These calculated values have been blurred a little, so none is exact.

For the O$_{i}$-N$_{Si}$ complex in diamond cubic silicon, approximate DFT-HSE06 gives the association energy (N$_{Si}^{0}$ + O$_{i}^{0}$ ⇌ (N$_{Si}$-O$_{i}$)$^{0}$, isolated defects minus complex) as 1.10 eV.
Evaluating the minimum energy found with respect to the nearest pair for charge +1 and defect–defect distance 4.54 Å for P on N's site next to Sn on Ga's site in wurtzite GaN (P63mc) with approximate DFT-r2SCAN gives -0.09 eV.
For migration of the Si$_{Nb}$–V$_{Nb}$ pair in Nb (niobium) (Im-3m, #229, bcc), approximate DFT-r2SCAN gives the activation energy for diffusion as 3.10 eV.
The short answer is that the approximate PBE0 (+1/−1) thermodynamic transition level above the valence band edge for the Ti$_{Hf}$-N$_{O}$ complex in ordered Hf$_{0.5}$Zr$_{0.5}$O$_{2}$ (Pc, #7, atomically ordered alloy) is about 2.0 eV.
The value we adopt for the approximate DFT-r2SCAN 3D migration energy barrier E$_{m}$ of migration of the Ca$_{Cd}$–V$_{Cd}$ pair in CdTe (cadmium telluride) (F-43m, #216, zinc-blende, doubly negative) is 0.96 eV.
For the Y$_{Al}$-C$_{N}$ complex in wurtzite aluminum nitride (P6$_{3}$mc, #186) (remark: C_N–Y_Al(+4) may not be converged), the (+4/+3) thermodynamic transition level above the valence band edge expected from approximate DFT-r2SCAN is about -0.51 eV.
Method: approximate HSE06 (VASP, on a learned potential's structure, coarse mesh); property: E$_{seg}$ per defect; structure: a Σ3 (110) twist grain boundary in Cu (second configuration) with S at interstitial site 3 and a vacancy at the tight site; value: about -0.83 eV.
When the V$_{Ga}$-Sn$_{Ga}$ complex in β-gallium oxide (C2/m, #12) (remark: Sn_Ga–v_Ga can rearrange into a lower defect; v_Ga can rearrange into a lower defect) is treated with approximate DFT-HSE06, the association energy (neutral defects, isolated defects minus complex) is about 3.78 eV.
With exchange and correlation described by approximate DFT-r2SCAN, the 3D migration energy barrier E$_{m}$ for Mg$_{i}$ diffusion in ZnSe (zinc selenide) (F-43m, #216, zinc-blende, doubly positive) is about 0.8 eV.
What does approximate r2SCAN+rVV10 give for the ideal work of separation (unrelaxed) of monolayer Bi2Se3 on graphite? 0.3 J/m².
In this work, the valence band offset ΔE$_{v}$ (positive if lower in Ge$_{0.9}$Al$_{0.1}$O$_{1.95}$) for amorphous Ge0.9Al0.1O1.95 on InAs (remark: a learned potential made the glass; this method failed its lab check) at the approximate r2SCAN with hybrid band edges level is 4.2 eV.
